ML-r²SCAN+U gives CaCoPaO5 (space group C2/c) a distance to the next valence band of its spin of 0.045 eV. ML-r²SCAN+rVV10 predicts that Ge20F20Cl2MnN4O2 (space group P-1) has a distance to the next valence band of its spin of 0.171 eV. ML-r²SCAN+U gives orthorhombic Ba$_{4}$GeMo$_{3}$O$_{12}$ (space group #71) a distance to the next valence band of its spin of 0.021 eV. ML-r²SCAN predicts that monoclinic HgNp(AsO$_{4}$)$_{2}$ (space group #12) has a distance to the next valence band of its spin of 0.077 eV.